Machine-learning estimates, not calculations

{"compound": "film of rhombohedral Bi (0001) on orthorhombic Nb2B3 (010)", "method": "ML-predicted r²SCAN+rVV10", "separation work [J m⁻²]": 1.59}
{"compound": "film of tetragonal CuAu (101) on fcc Al (100)", "method": "ML-predicted r²SCAN+rVV10", "separation work [J m⁻²]": 2.75}
{"compound": "film of cubic Ir (100) on A15 Cr3Si (110)", "method": "ML-predicted r²SCAN+rVV10", "separation work [J m⁻²]": 6.26}
{"compound": "film of cubic TaN (100) on fcc Pd (110)", "method": "ML-predicted r²SCAN+rVV10", "separation work [J m⁻²]": 3.18}